At the ML-r²SCAN+rVV10 level, RaBaO<sub>4</sub> in I4/mmm shows a CBM effective mass of 0.63 m₀.